ML estimates for known or invented materials (not calculations).

ZrTc4Ge2 (Cmmm, No. 65) by ML-r2SCAN → compression modulus 204 GPa
Mg(0001) on a ZnTiO3(0001) substrate by ML-r²SCAN+rVV10 (remark: this method failed a lab check) → interface separation energy 1.5 J/m2
a-Al0.5Mg0.21Hf0.19Si0.1O1.54 by ML-r2SCAN (remark: a learned potential made the glass) → static relative permittivity ε_r 10
Sc5H4Se(111) slab (C2/m, No. 12) by ML-r2SCAN → work function Φ 3.1 eV
BaPt2P2 (I4/mmm), (101) surface by ML-r2SCAN → work function Φ 4.2 eV
Ni3B/GaN(000-1) Schottky contact by ML-r²SCAN with HSE06 band edges (remark: this method failed a lab check) → Schottky barrier height for electrons 0.7 eV
In0.0625Al0.9375N–Al0.875Ga0.125N heterointerface, strained to In0.1875Ga0.8125N (0001) by ML-HSE06 with spin–orbit coupling (remark: this method failed a lab check) → valence-band offset (In0.0625Al0.9375N minus Al0.875Ga0.125N) -0.1 eV
CsGeON (Pca2_1, No. 29), strontium incorporated on the cesium sublattice by ML-r²SCAN with HSE06 band edges (remark: further charges may be stable) → (0/−) level relative to the valence band maximum 3.8 eV
amorphous As53Te47 by ML-r²SCAN+rVV10 (remark: a learned potential made the glass) → Young's modulus 20 GPa
Sr3B2S6 (C2/c, No. 15), silicon incorporated on the boron sublattice by ML-DD-RSH-CAM (remark: further charges may be stable) → (0/−) level relative to the valence band maximum 2.8 eV
monolayer GaSe on VN(100) by ML-r²SCAN+rVV10 with HSE06 band edges (remark: this method failed a lab check) → Schottky barrier height for electrons 0.5 eV
Pt3Sn(111) on ZrO2(110) (polar orthorhombic hafnia structure) by ML-r²SCAN+rVV10 (remark: this method failed a lab check) → interface separation energy 1.5 J/m2
VIr3(100) [Pm-3m] on top of Ti3Al(0001) [P6_3/mmc] by ML-r²SCAN+rVV10 (remark: this method failed a lab check) → work of separation per unit area 6.5 J/m2
a-Ta0.8Al0.11Na0.09O2.21 by ML-r²SCAN with HSE06's shift (remark: a learned potential made the glass; this method failed a lab check) → estimated Tauc-plot optical bandgap 4.7 eV
Fm-3m ThO2(110) on R-3m Sb(0001) by ML-r²SCAN+rVV10 (remark: this method failed a lab check) → work of separation per unit area 0.5 J/m2
HgSnS2 (P2_1/m, No. 11) by ML-HSE06+D3 → estimated band gap 1.0 eV